Surrogate-model predictions

| compound | symmetry | system | theory | result |
|---|---|---|---|---|
| Hf0.5Zr0.5O2 in hafnia's polar orthorhombic form, with Hf and Zr in alternate (001) planes | - | vacancy of O next to interstitial Cu | estimated HSE06 | binding energy with pair and constituents neutral 1.53 eV |
| monoclinic HfO2 | - | one Ni atom in an interstitial position adjacent to an extra H atom between lattice sites | ML-HSE06 | complex binding energy for total charge +3 -0.29 eV |
| 3C-SiC | - | nearest-neighbor pair of a H_i interstitial and substitutional sulfur on the silicon sublattice | surrogate HSE06 | fixed-charge binding energy (q = +3) -0.73 eV |
| β-Ga2O3 | - | Zr on Ga's site next to interstitial Mn | ML-predicted HSE06 | binding energy of the complex formed via Zr_Ga(+1) + Mn_i(0) → Zr_Ga–Mn_i(+1) 0.04 eV |
| wurtzite AlN | - | nearest-neighbour configuration of the N interstitial and the Cl_i defect | estimated HSE06 | energy gain upon Cl_i(+1) + N_i(0) → Cl_i–N_i(+1) 1.25 eV |
| cubic BN | - | vacancy left by a missing B atom adjacent to In substituting for B | ML-predicted HSE06 | binding energy of the pair in charge state -2 1.64 eV |
| wurtzite ZnO | - | As on the Zn sublattice adjacent to substitutional Al on the Zn site | surrogate HSE06 | pair binding energy for a Fermi level at mid-gap -0.64 eV |
| wurtzite GaN | P63mc | Hf at a site normally held by Ga immediately neighbouring the Ni interstitial | ML-predicted HSE06 | binding energy associated with Hf_Ga(+1) + Ni_i(0) → Hf_Ga–Ni_i(+1) 0.15 eV |
| C | Fd-3m | Be replacing a C atom paired with a F atom at an interstitial site | ML-predicted HSE06 | binding energy (attraction positive) for Be_C(-2) + F_i(-1) → Be_C–F_i(-3) -1.86 eV |
| sapphire (aluminium oxide) | - | O vacancy defect paired with an interstitial vanadium atom | estimated HSE | binding energy Eb for neutral pair from neutral constituents (positive if bound) 2.04 eV |
| InGaZnO4 | P2/m | nearest-neighbor pair of silicon substituting for indium and rhenium at a zinc site, an ordered alloy | ML-estimated HSE06 | complex binding energy for total charge +5 -0.82 eV |
| monoclinic ZrO2 | - | single Cu interstitial with F at a site normally held by O as its nearest neighbour | ML-predicted HSE06 | binding energy at E_F = the conduction band's bottom 0.5 eV |
| silicon | - | interstitial Co atom as a nearest neighbour of an interstitial N atom | ML-HSE06 | binding energy, neutral complex from neutral partners 1.79 eV |
| zircon, ZrSiO4 | - | interstitial H atom as a nearest neighbour of Be occupying one Si site | ML-HSE06 | binding energy for Be_Si(-1) + H_i(+1) → Be_Si–H_i(0) 1.39 eV |
| α-quartz SiO2 | - | V_O vacancy next to a N atom at an interstitial site | ML-predicted HSE06 | binding energy (positive if they attract) (v_O(0) + N_i(-1) → v_O–N_i(-1)) 0.76 eV |
| zinc-blende InP | F-43m | lanthanum at an indium site paired with a selenium atom occupying a phosphorus site | ML-HSE06 | charge-neutral pair binding energy 0.08 eV |